Values estimated by a neural network

[ML-r2SCAN] Mg₇Zn₁₄Ni₃Ge₆Au₈ in I4̄2m: ε2 at 1.25 eV excluding the intraband (Drude) term = 29.5
[ML-r²SCAN+rVV10 shifted to the HSE06 gap] AgSrCl₃ in C2/m: direct-transition absorption onset at α = 10 × 10⁴ cm⁻¹ = 5.74 eV